Learned estimates of DFT results for real and hypothetical materials (not first-principles results)

ML-HSE06+SOC run on Al0.625Ga0.375As0.1875P0.8125/In0.375Al0.625P on GaAs(001) (remark: this method failed a lab check) finished: valence band offset E_v(Al0.625Ga0.375As0.1875P0.8125) − E_v(In0.375Al0.625P) = 0.21 eV
ML-HSE06+SOC run on interface of In0.5625Al0.125Ga0.3125As with Al0.5625Ga0.4375As0.4375Sb0.5625, (001) orientation, at the in-plane lattice constant of In0.8125Ga0.1875As (remark: this method failed a lab check) finished: valence band offset E_v(In0.5625Al0.125Ga0.3125As) − E_v(Al0.5625Ga0.4375As0.4375Sb0.5625) = -0.19 eV
ML-HSE06+SOC run on interface of Al0.5In0.5P with Al0.8125In0.1875As, (001) orientation, at the in-plane lattice constant of InP (remark: this method failed a lab check) finished: valence band offset E_v(In0.5Al0.5P) − E_v(In0.1875Al0.8125As) = -0.22 eV
ML-HSE06+SOC run on interface of In0.5Al0.5As0.8125Sb0.1875 with In0.75Al0.25As0.6875P0.3125, (001) orientation, at the in-plane lattice constant of In0.375Al0.625As (remark: this method failed a lab check) finished: valence band offset E_v(In0.5Al0.5As0.8125Sb0.1875) − E_v(In0.75Al0.25As0.6875P0.3125) = 0.26 eV